ML estimates for known or invented materials (not first-principles results).

TiAs2O6F2 (#147) | ML-r2SCAN+rVV10 | negative ratio of transverse to axial strain 0.165
Na2Pb3S4 (#12) | ML-DFT (r2SCAN) | negative ratio of transverse to axial strain 0.279
InZr2(VO4)3 (#167) | ML-DFT (r2SCAN) | negative ratio of transverse to axial strain 0.347
KTaCl6 (P21/c) | ML-r2SCAN+rVV10 | negative ratio of transverse to axial strain 0.287
NaS (#140) | ML-r2SCAN+rVV10 | negative ratio of transverse to axial strain 0.260
Sc3Zn3O (#227) | ML-DFT (r2SCAN) | negative ratio of transverse to axial strain 0.210
LaFe2P (#63) | ML-DFT (r2SCAN) | negative ratio of transverse to axial strain 0.249
TiPdCuZn (#216) | ML-DFT (r2SCAN) | negative ratio of transverse to axial strain 0.393
Li2GeSiS4 (Pmn21) | ML-r2SCAN+rVV10 | negative ratio of transverse to axial strain 0.268
Ca2CuGe3Al4 (#115) | ML-DFT (r2SCAN) | negative ratio of transverse to axial strain 0.308
Y8Hf3O (#166) | ML-r2SCAN+rVV10 | negative ratio of transverse to axial strain 0.245
GaSbMoAs (P-3m1) | ML-DFT (r2SCAN) | negative ratio of transverse to axial strain 0.264
Sc4Se7S (#1) | ML-DFT (r2SCAN) | negative ratio of transverse to axial strain 0.273
LiUTl2Ge2Se7 (#2) | ML-DFT (r2SCAN) | negative ratio of transverse to axial strain 0.279
Ba2Ni2Ru (#166) | ML-r2SCAN+rVV10 | negative ratio of transverse to axial strain 0.339
Ba6SrCa2Sb6 (P-3m1) | ML-r2SCAN+rVV10 | negative ratio of transverse to axial strain 0.283